A fitted model's guesses for materials that may not exist.

ML-r2SCAN meta-GGA run on orthorhombic Mn2CuB2 (space group Cmmm) finished: intrinsic resistivity at 300 K = 22.1 μΩ cm
ML-r2SCAN meta-GGA run on tetragonal Mg3Mn3Al12Ga14 (space group P4/m) finished: intrinsic resistivity at 300 K = 45.6 μΩ cm
ML-r2SCAN meta-GGA run on La4Ta3Ir (space group Pmm2) finished: intrinsic resistivity at 300 K = 116 μΩ cm
ML-r2SCAN meta-GGA run on tetragonal Hf2Be2Co2Ni3B10 (space group P-4m2) finished: intrinsic resistivity at 300 K = 25.0 μΩ cm